Estimates for ideal, clean interfaces

Pm-3m KMgH3(110) on F-43m GaAs(110); ML-r²SCAN+rVV10; work of separation: 1.13 J/m²
TiSi(001) [Pnma]/Ni3Si(100) [Pm-3m] junction; ML-r²SCAN+rVV10; work of separation: 4.36 J/m²
Pm-3m YZn(111) on P21/c Ag2SiS3(10-1); ML-r²SCAN+rVV10 (remark: this method failed a lab check: work of separation); work of separation: 1.53 J/m²
WB(110) (α-MoB structure)/Nb(110) interface; ML-r²SCAN+rVV10 (remark: this method has passed no lab check, and failed one on pairs that react); work of separation: 4.85 J/m²
Fm-3m KF(100) on Fm-3m BaSe(100); ML-r²SCAN+rVV10; work of separation: 0.3 J/m²
BaBr2(100) [Pnma]/AlF3(01-12) [R-3c] junction; ML-r²SCAN+rVV10; work of separation: 0.9 J/m²
NiGe(001) [Pnma]/LaCu2(0001) [P6/mmm] junction; ML-r²SCAN+rVV10; work of separation: 2.78 J/m²
Mo2GaC(10-12) [P63/mmc]/TaN(10-10) [P-6m2] junction; ML-r²SCAN+rVV10; work of separation: 2.33 J/m²
TiO2(001) (anatase structure)/Na(110) interface; ML-r²SCAN+rVV10 (remark: this method failed a lab check: a work of adhesion's change between two substrates); work of separation: 1.35 J/m²
Hf3Te2(001) [I4/mmm]/NdSb(100) [Fm-3m] junction; ML-r²SCAN+rVV10; work of separation: 0.41 J/m²
Ir2P(111) [Fm-3m]/NaYS2(0001) [R-3m] junction; ML-r²SCAN+rVV10 (remark: this method failed a lab check: work of separation); work of separation: 0.87 J/m²
HfN(110) (rock salt structure)/Pt3Sn(111) interface; ML-r²SCAN+rVV10 (remark: this method has passed no lab check, and failed one on pairs that react); work of separation: 3.9 J/m²